Formula	Space group	System	Theory	Isotopically pure lattice thermal conductivity [W/(m·K)]
RaY₂Cd₅TeSe₈	C2/m	at 300 K	ML-r2SCAN	0.77